Machine-learning estimates, not calculations

With ML-estimated HSE, we obtain for Sb on Ga's site next to Sr on Ga's site in zinc-blende GaAs (space group F-43m) a binding energy (positive if they attract) (Sb_Ga(+2) + Sr_Ga(-1) → Sb_Ga–Sr_Ga(+1)) of 0.55 eV.
Calculations on Sc on Al's site next to Y on Al's site in wurtzite AlN (space group P63mc) with surrogate HSE yield a binding energy (positive if they attract) (Sc_Al(0) + Y_Al(0) → Sc_Al–Y_Al(0)) of -0.06 eV.
With estimated HSE, we obtain for a K–K defect pair (K_{i}–K_{i}) in quartz (silica) (space group P3_221) a binding energy (positive if they attract) (between neutral defects) of 3.9 eV.
Calculations on a P–Be defect pair (P_{Si}–Be_{C}) in 4H-silicon carbide with ML-HSE yield a binding energy (positive if they attract) (Be_C(-1) + P_Si(+1) → Be_C–P_Si(0)) of 1.56 eV.
With estimated HSE, we obtain for a Sn–Al defect pair (Sn_{Si}–Al_{Si}) in beta-silicon nitride a binding energy (positive if they attract) (Al_Si(0) + Sn_Si(0) → Al_Si–Sn_Si(0)) of 0 eV.
Calculations on a Si–Fe defect pair (Si_{Al}–Fe_{Al}) in sapphire (aluminum oxide) with ML-HSE yield a binding energy (positive if they attract) (Fermi level at the valence band's top) of -0.83 eV.
With ML-predicted HSE, we obtain for a Si–Si defect pair (Si_{Ga}–Si_{Ga}) in beta-gallium(III) oxide (space group C2/m) a binding energy (positive if they attract) (Si_Ga(+1) + Si_Ga(+1) → Si_Ga–Si_Ga(+2)) of -0.3 eV.
With estimated HSE, we obtain for a Fe–Si defect pair (Fe_{i}–Si_{O}) in baddeleyite-type hafnia a binding energy (positive if they attract) (between neutral defects) of 2.02 eV.
Calculations on a Ta–Li defect pair (Ta_{Hf}–Li_{Zr}) in HZO (HfZrO4) (space group Pc) (chemically ordered alloy) with estimated HSE yield a binding energy (positive if they attract) (Li_Zr(-3) + Ta_Hf(-1) → Li_Zr–Ta_Hf(-4)) of -0.19 eV.
Calculations on a C–C defect pair (C_{i}–C_{Zn}) in zincite (zinc oxide) with ML-HSE yield a binding energy (positive if they attract) (C_Zn(+2) + C_i(0) → C_Zn–C_i(+2)) of 2.61 eV.
With surrogate HSE, we obtain for an Au–Ag defect pair (Au_{Si}–Ag_{Si}) in diamond cubic silicon a binding energy (positive if they attract) (Ag_Si(0) + Au_Si(0) → Ag_Si–Au_Si(0)) of 1.72 eV.
With ML-estimated HSE, we obtain for a Co–Hf defect pair (Co_{i}–Hf_{Ge}) in alpha-quartz germania (space group P3_121) a binding energy (positive if they attract) (Fermi level at mid-gap) of 0.22 eV.
With ML-HSE, we obtain for Cl on N's site next to Na on Ga's site in wurtzite GaN (space group P63mc) a binding energy (positive if they attract) (Fermi level at mid-gap) of 2.51 eV.
Calculations on a S–Ge defect pair (S_{O}–Ge_{In}) in cubic indium(III) oxide with ML-estimated HSE yield a binding energy (positive if they attract) (Fermi level at the conduction band's bottom) of 0.36 eV.